These calculated values have been blurred a little, so none is exact

monoclinic hafnium oxide (space group P21/c), Sr_Hf–W_Hf center by approximate HSE06 (remark: the host may rearrange around Sr_Hf–W_Hf(+2)) → Ec − ε(0/+2) 4.95 eV
beta-Si3N4 (space group P63/m), Hf on Si's site next to Hf on Si's site by approximate HSE06 (remark: some electrons of Hf_Si–Hf_Si(-3) may be the host's own) → Ec − ε(-3/-2) 0.34 eV
GaAs (gallium arsenide), Be_Ga–V_As center by approximate HSE06 (remark: the host may rearrange around Be_Ga–v_As(-2)) → Ec − ε(-2/0) -0.34 eV